Machine-learning estimates, not calculations

compound & method & interfacial work of separation [J m-2] \\
\hline
tetragonal AlGaAs2 (100) [zincblende (110)] on top of orthorhombic Ag2SO4 (011) & estimated r²SCAN+rVV10 & 1.63 \\
tetragonal YSi2 (101) on top of rhombohedral NiS (11-20) & estimated r²SCAN+rVV10 & 2.27 \\
tetragonal Si3Ge (112) [diamond structure (110)] on top of cubic GaN (110) & estimated r²SCAN+rVV10 & 2.57 \\
orthorhombic Ag2BaSnSe4 (001) on top of trigonal La2O3 (01-11) & estimated r²SCAN+rVV10 & 0.62 \\